However they are worded, all statements below give machine-learned estimates of the named method's results, not calculations or measurements. Some random noise has been added.

Within the surrogate r2SCAN approximation, the relaxed work of separation (impurity left on the energetically preferred surface) for Sn(100) deposited over 6.0 Cr atoms per square nanometre on niobium monoxide-type NbO(110) (remark: not checked against measurements) takes the value 2.31 J/m2.
Note on Ag(111) on Si-ended V3Si(111) (A15 structure) with 5.3e14 atoms/cm² of F between them (remark: not checked against measurements): relaxed work of adhesion with surrogate r2SCAN is 0.67 J/m2.
Note that the surrogate r2SCAN+rVV10 relaxed work of separation (impurity left on the energetically preferred surface) for the Cd(0001)/LiNbO3(11-20) (lithium niobate structure) junction incorporating Al at 1 monolayer coverage (remark: this method failed a lab check: a work of adhesion's change between two substrates) is 1.00 J/m2.
What does surrogate r2SCAN give for the relaxed separation work of a layer of Pt(111) on a substrate of monoclinic tungsten trioxide-type WO3(001) with 1/2 ML of N sandwiched between them (remark: not checked against measurements)? 0.1 J/m2.
The surrogate r2SCAN+rVV10 result for the film-substrate work of separation (including relaxation, with the impurity remaining on the surface where it is more stable) of Nb(110)/ZrO2(210) (polar orthorhombic hafnia structure) with F at 5.2 atoms per nm² between film and substrate (remark: this method failed a lab check: a work of adhesion's change between two substrates) is about 1.5 J/m2.
The surrogate r2SCAN number for the work of adhesion (energy per area to part the interface into relaxed surfaces, leaving the impurity where the energy is lower) of the W(110)/ZrN(001) (rock salt structure) junction incorporating a sheet density of 3.6e14 H atoms per cm² (remark: not checked against measurements) is 2.23 J/m2.
What does surrogate r2SCAN give for the work of separation (relaxed, with the impurity staying on whichever surface gives the lower energy) of the In(101)/HfC(001) (rock salt structure) interface after the addition of P at 3/4 monolayer coverage (remark: not checked against measurements)? about 0.22 J/m².
Note that the surrogate r2SCAN+rVV10 relaxed separation energy per unit area for the Au(001)-on-Ga2O3(010) (β-gallia structure) interface carrying 2.9 atoms of B per square nanometre (remark: this method failed a lab check: a work of adhesion's change between two substrates) is about 1.41 J/m².
Method: surrogate r2SCAN; property: separation energy per unit area (after relaxation, impurity kept on the side that minimizes the energy); structure: Sn(100) deposited over 9.0e14 atoms/cm² of H on B-ended ScB2(0001) (aluminium diboride structure) (remark: not checked against measurements); value: about 0.6 J/m².
The surrogate r2SCAN number for the relaxed work of separation (cost per unit area of detaching the film, with the impurity on the more favourable face) of the Cu(001)/N-ended tungsten carbide-type TaN(10-12) boundary decorated with 13.9 C atoms per square nanometre (remark: not checked against measurements) is 1.62 J/m2.
Surrogate r2SCAN | the interface between Ta(110) and YOF(0001) (rhombohedral oxyfluoride structure) containing 8.1e14 N atoms per square centimetre (remark: not checked against measurements) | relaxed separation work (lower of the values for leaving the impurity on the film or on the substrate) | 0.6 J/m²
